Estimated by a model fitted to DFT

crystal	method	remark	ideal work of separation (W$_{sep}$) [J/m²]
orthorhombic Cu$_3$Al(100)/orthorhombic YSi(111) interface	ML-estimated r2SCAN+rVV10	-	2.34
Pm-3n V3Si(100) on P63/mmc Zr(10-10)	ML-estimated r2SCAN+rVV10	-	4.09
cubic Pd$_{16}$S$_7$(110)/cubic CoAl(110) interface	ML-estimated r2SCAN+rVV10	-	3.09
cubic Pd$_3$Sn(100)/cubic LaSb(100) interface	ML-estimated r2SCAN+rVV10	-	2.4
cubic UO$_3$(110)/cubic CdS(110) interface	ML-estimated r2SCAN+rVV10	-	0.96
P63/mmc Mg(0001) on P6/mmm SrPd5(10-10)	ML-estimated r2SCAN+rVV10	-	3.38
P63/mmc PdTe(10-10) on I4/mcm CuAl2(110)	ML-estimated r2SCAN+rVV10	-	1.52
orthorhombic VB(001)/rhombohedral KNO$_3$(11$\bar{2}$0) interface	ML-estimated r2SCAN+rVV10	this method failed a lab check: work of separation	1.27
rhombohedral Y$_2$C(10$\bar{1}$4)/tetragonal CaZnF$_4$(001) interface	ML-estimated r2SCAN+rVV10	this method failed a lab check: work of separation	2.25
TiSi$_2$(021) (Cmcm)/cubic PrCd(110) interface	ML-estimated r2SCAN+rVV10	-	2.32
cubic Nb$_3$Ge(110)/cubic TiTc(110) interface	ML-estimated r2SCAN+rVV10	-	4.87
monoclinic CuAl(001)/cubic ScNiSb(100) interface	ML-estimated r2SCAN+rVV10	this method failed a lab check: work of separation	2.56